Properties predicted by machine learning for known or invented materials

Formula & Symmetry & Functional & Optical permittivity ε_opt \\
\hline
SmOI & No. 166 & ML-HSE & 4.28 \\
VCu2O3 & No. 4 & ML-r²SCAN & 10.3 \\